compound; space group; system; theory; remark; result
Ca2AlO4; Fd-3m; neutral Ca vacancy, Ca-rich; ML-r2SCAN+U; -; ΔE_f 8.27 eV
Ba2GdCu3O6; P4/mmm; -; ML-r2SCAN+U; without LO-TO splitting; ω_max(Γ) 632 1/cm
Pb (100)/monolayer MoTe2 junction; -; -; ML-r2SCAN+rVV10; -; energy per unit area to separate the interface into unrelaxed slabs 0.38 J/m²
Na2AgGaP2; Cmce; -; ML-r2SCAN+rVV10; -; predicted band gap 0.87 eV
two-layer AgBiAs2Se6; -; -; ML-r2SCAN+rVV10; this method failed a lab check; work of adhesion 0.292 J/m²
β-AlGaO3/β-(Al0.375Ga0.625)2O3 interface on a (010) β-Al0.25Ga1.75O3 substrate; -; -; an ML model of a dielectric-dependent hybrid+SOC; this method failed a lab check; CBO (second layer − the first layer) -0.32 eV
Ba4PdAs; P2/m; -; ML-DFT-r2SCAN; -; predicted band gap 0.00 eV
Fr3Sb; Fm-3m; Fr vacancy; ML-r2SCAN+rVV10 with HSE06 band edges; further charges may be stable; (0/-) CTL above the VBM 0.19 eV
CdS (0001)/TiSb2 interface; -; -; ML-DFT-r2SCAN; -; interfacial energy per unit area (γ_int) 0.15 J/m²
Y4As2O (1 1 2); I4/mmm; -; ML-RPBE; -; N adsorption energy (RPBE) -2.50 eV
BaZnSb2O5; C2/c; -; ML-GW (G0W0 from r2SCAN); -; predicted band gap 4.47 eV
NaCrAs2O7; C2; -; ML-DFT-HSE06; -; electronic contribution to the dielectric constant 3.20
Sr3Cu2W2O5S2; I4/mmm; -; ML-DFT-r2SCAN; without LO-TO splitting; ω_max(Γ) 739 1/cm
HfCo2 on ZnO(0001); -; -; ML-DFT-r2SCAN; -; interfacial energy per unit area (γ_int) -2.68 J/m²
barium molybdate(VI); P2/c; migration of the oxygen vacancy, ion charge: -2, path: the easiest; ML-r2SCAN on a learned potential's paths; -; migration energy barrier 0.62 eV
Ba3Cu2As4; C2/m; -; ML-r2SCAN+rVV10; -; compression modulus 54 GPa